{"formula": "monoclinic Ca2 Eu4 Hg3 In6 P12", "sg": "C2/m, monoclinic", "xc": "ML-r2SCAN+rVV10", "bulk modulus of elasticity [GPa]": 53}
{"formula": "ZrCo6Pd", "sg": "P4/mmm", "xc": "ML-r²SCAN", "bulk modulus of elasticity [GPa]": 178}